CaSnO3 (I4/mcm), (001) surface; ML-RPBE; RPBE ΔE_ads(*H) -0.18 eV
Co2AlY (P4/nmm), (112)-oriented surface; ML-RPBE; RPBE ΔE_ads(*C) 1.40 eV
FeNbHf2 (P4/mmm), (001)-oriented surface; ML-r2SCAN meta-GGA; *CO adsorption energy ΔE from r2SCAN -3.74 eV
Ag12As4S13 (I-43m), (110)-oriented surface; ML-RPBE; RPBE ΔE_ads(*N) 1.85 eV
BaRbAs (F-43m), (311)-oriented surface; an ML model of the study of adsorption in HSE06 (starting from r2SCAN+rVV10's structures); E_ads of CO (HSE06) -0.62 eV
Al2SrAs2 (P2/m), (10-2)-oriented surface; ML-RPBE; *COOH adsorption energy ΔE from RPBE -0.81 eV
Ta2C (P-3m1), (01-12)-oriented surface; ML-BEEF-vdW, on RPBE's structures; ΔE_ads of O* (DFT, BEEF-vdW) -2.76 eV
Cu3Ir (Pm-3m), (111)-oriented surface; ML-r2SCAN meta-GGA; r²SCAN ΔE_ads(F) -0.22 eV
WTi6Sc2N9 (R3m), (01-11)-oriented surface; ML-RPBE; RPBE ΔE_ads(*H) -0.67 eV
Mn4MoSc (F-43m), (110)-oriented surface; ML-RPBE; RPBE ΔE_ads(*H) -0.81 eV
Zr3PN2 (P-3m1), (0001)-oriented surface; an ML model of the study of adsorption in HSE06+D4 (starting from r2SCAN's structures); energy of adsorption of hydrogen from D4-corrected HSE06 -1.30 eV
Cu2TaHfGe4 (P4mm), (001)-oriented surface; ML-RPBE; RPBE ΔE_ads(*O) -0.27 eV
CaCuZnMnSe4 (Cm), (010) surface; ML-RPBE; RPBE ΔE_ads(*O) 1.06 eV
Fe6Si23 (Fm-3m), (110)-oriented surface; ML-RPBE; RPBE ΔE_ads(*H) -0.37 eV
SnZn2SiP4 (I-4), (100)-oriented surface; an ML model of the study of adsorption in HSE06 (starting from r2SCAN's structures); H adsorption energy (HSE06) -0.38 eV
Sn4Bi3Te5 (Pca21), (010) surface; an ML model of the study of adsorption in HSE06 (starting from r2SCAN's structures); S adsorption energy (HSE06) 0.31 eV
InLiSeSb (I2_12_12_1), (011)-oriented surface; an ML model of the study of adsorption in HSE06+D4 (starting from r2SCAN+rVV10's structures); CO adsorption energy (HSE06+D4) -0.42 eV
Li7Rh3 (Amm2), (115) surface; an ML model of the study of adsorption in HSE06 (starting from r2SCAN's structures); Cl adsorption energy (HSE06) -2.55 eV
AuCo14 (P4_2/mnm), (211)-oriented surface; ML-r2SCAN meta-GGA; r²SCAN ΔE_ads(H) -0.58 eV
Al5Gd3O12 (Ia-3d), (110)-oriented surface; ML-RPBE; RPBE ΔE_ads(*N) 1.48 eV
Ba2HfPbO6 (P4mm), (111) surface; ML-RPBE; RPBE ΔE_ads(*N) 1.82 eV
Ba2Pd3PtLi2Cu2 (Pm), (10-1) surface; an ML model of the study of adsorption in HSE06+D4 (starting from r2SCAN's structures); energy of adsorption of hydrogen from D4-corrected HSE06 -0.70 eV
Pt3Si (Pm-3m), (310) surface; ML-RPBE; RPBE ΔE_ads(*O) 0.76 eV
Sn8Ti7IrSc8 (F-43m), (110)-oriented surface; ML-RPBE; RPBE ΔE_ads(*S) -3.41 eV